Task: estimate the ML-r²SCAN+rVV10 with HSE06 band edges result for a HfGe2(001) contact to zinc-blende BN(110) (remark: this method failed a lab check).
Answer: electron barrier 2.7 eV

Q: What does ML-r²SCAN+rVV10 with HSE06 band edges give for Pm-3m MgAu(100) on F-43m BAs(111)A, fit 3 (remark: this method failed a lab check)?
A: The electron barrier is 1.4 eV.

Task: estimate the ML-r²SCAN+rVV10 with HSE06 band edges result for a TaB(001) contact to hexagonal CdSe(0001)A (remark: this method failed a lab check).
Answer: electron barrier -0.1 eV

Task: estimate the ML-r²SCAN+rVV10 with HSE06 band edges result for a Pt2Si(112) contact to Sn2S3(101) (remark: this method failed a lab check).
Answer: electron barrier 0.6 eV

Q: What does ML-r²SCAN+rVV10 with HSE06 band edges give for a NiSb2(110) contact to SrSe(100) (remark: this method failed a lab check)?
A: The electron barrier is 1.6 eV.

Task: estimate the ML-r²SCAN+rVV10 with HSE06 band edges result for P-3m1 Co2AlSi2(11-20) on Fm-3m HfO2(111) (remark: this method failed a lab check).
Answer: electron barrier 1.8 eV

Q: What does ML-r²SCAN+rVV10 with HSE06 band edges give for a HoTe(100) contact to Li2ZrF6(10-11) (remark: this method failed a lab check; 4f levels left out)?
A: The electron barrier is 0.7 eV.

Q: What does ML-r²SCAN+rVV10 with HSE06 band edges give for a Pt(111) contact to AgLaOS(102) (remark: this method failed a lab check)?
A: The electron barrier is 1.4 eV.

Q: What does ML-r²SCAN+rVV10 with HSE06 band edges give for an Ag(100) contact to SrZn2As2(10-11) (remark: this method failed a lab check)?
A: The electron barrier is 0.7 eV.

Q: What does ML-r²SCAN+rVV10 with HSE06 band edges give for Fm-3m TiN(100) on P4/nmm Ba2OTe(001) (remark: this method failed a lab check)?
A: The electron barrier is 0.3 eV.

Q: What does ML-r²SCAN+rVV10 with HSE06 band edges give for a NiS(11-20) contact to 6H SiC(0001)B (remark: this method failed a lab check)?
A: The electron barrier is 1.3 eV.

Q: What does ML-r²SCAN+rVV10 with HSE06 band edges give for an Ir3Si(001) contact to LiF(100) (remark: this method failed a lab check)?
A: The electron barrier is 5.6 eV.

Task: estimate the ML-r²SCAN+rVV10 with HSE06 band edges result for P63/mmc Nb4AlC3(0001) on P21/c La2SiO5(100) (remark: this method failed a lab check).
Answer: electron barrier 1.9 eV

Task: estimate the ML-r²SCAN+rVV10 with HSE06 band edges result for a RuAl(100) contact to SrAl4O7(110) (remark: this method failed a lab check).
Answer: electron barrier 2.0 eV

Q: What does ML-r²SCAN+rVV10 with HSE06 band edges give for a HfB12(100) contact to BiFeO3(11-20) (remark: this method failed a lab check)?
A: The electron barrier is 1.1 eV.

Task: estimate the ML-r²SCAN+rVV10 with HSE06 band edges result for a LaPt2(111) contact to GdScO3(001) (remark: this method failed a lab check; 4f levels left out).
Answer: electron barrier 2.7 eV

Q: What does ML-r²SCAN+rVV10 with HSE06 band edges give for a Mo2B(101) contact to CdAs2(100), fit 2 (remark: this method failed a lab check)?
A: The electron barrier is 0.1 eV.

Q: What does ML-r²SCAN+rVV10 with HSE06 band edges give for a Pt(110) contact to Zn2SnO4(101) [spinel (111)] (remark: this method failed a lab check)?
A: The electron barrier is 0.5 eV.

Q: What does ML-r²SCAN+rVV10 with HSE06 band edges give for P63/mmc Mg(0001) on Pnma Cs2S(100) (remark: this method failed a lab check)?
A: The electron barrier is 2.8 eV.

Task: estimate the ML-r²SCAN+rVV10 with HSE06 band edges result for Pnnm NiSb2(110) on Pnma Sb2S3(100) (remark: this method failed a lab check).
Answer: electron barrier 0.6 eV

Task: estimate the ML-r²SCAN+rVV10 with HSE06 band edges result for a ScB2(0001) contact to InF3(0001) (remark: this method failed a lab check).
Answer: electron barrier 0.0 eV

Task: estimate the ML-r²SCAN+rVV10 with HSE06 band edges result for a Cu3Sn(001) contact to BaHCl(001) (remark: this method failed a lab check).
Answer: electron barrier 2.2 eV

Q: What does ML-r²SCAN+rVV10 with HSE06 band edges give for a NdZn(110) contact to P2O5(100) (remark: this method failed a lab check; 4f levels left out)?
A: The electron barrier is 0.9 eV.

Q: What does ML-r²SCAN+rVV10 with HSE06 band edges give for a TiB2(10-12) contact to Ba4Sb2O(001) (remark: this method failed a lab check)?
A: The electron barrier is 0.1 eV.